{"formula": "Zn2TeSe", "sg": "#160", "xc": "ML-r2SCAN+rVV10 and r2SCAN", "electron-polaron binding energy Eb [meV]": 8}
{"formula": "Zr4TaGe3", "sg": "#140", "xc": "ML-DFT-r2SCAN", "minimum unscreened plasma energy over polarizations [eV]": 2.24}
{"formula": "F2AlSb2", "sg": "#15", "xc": "ML-DFT-r2SCAN", "C11 [GPa]": 70}
{"formula": "Sr2Ni3PdAs4", "sg": "P-4m2", "xc": "ML-DFT-r2SCAN", "L* (CIELAB colour)": 73.0}
{"formula": "ThZr3Sc13Pd3", "sg": "Amm2", "xc": "ML-DFT-r2SCAN", "imaginary part of the dielectric constant due to interband transitions at 2 eV": 19.9}
{"formula": "ScFeNi2Sb2", "sg": "R3m", "xc": "ML-DFT-r2SCAN", "largest thickness-shear coupling k² [%]": 1.1}
{"formula": "Zr6O11", "sg": "#25", "xc": "ML-r2SCAN shifted to the HSE06 gap", "ideal solar conversion efficiency of a 0.5 micron thick PV cell without phonon-assisted absorption [%]": 22.0}
{"formula": "LaY2Se3", "sg": "#71", "xc": "ML-r2SCAN+rVV10", "reflectivity for light of wavelength 450 nm [%]": 13.5}
{"formula": "NbRhSn", "sg": "F-43m", "xc": "ML-r2SCAN + spin-orbit coupling", "valence-band spin splitting [meV]": 0.23}
{"formula": "Cd5Te4S", "sg": "#160", "xc": "ML-r2SCAN+rVV10", "lattice vibrational free energy at 600 K [meV/atom]": -237}
{"formula": "Sr5CaRu3H18", "sg": "Imm2", "xc": "ML-DFT-r2SCAN", "cell volume per atom [Å³ per atom]": 11.4}
{"formula": "Mn2ReGe", "sg": "#225", "xc": "ML-DFT-r2SCAN", "real permittivity ε′ at 633 nm": 7.2}